compound & theory & remark & effective metal work function [eV] \\
\hline
crystalline Rh$_3$Os/ZrO$_2$ & ML-r2SCAN & a learned potential made the glass; this method failed a lab check & 4.8 \\
Co/SiO$_2$ & ML-r2SCAN & a learned potential made the glass; this method failed a lab check & 4.2 \\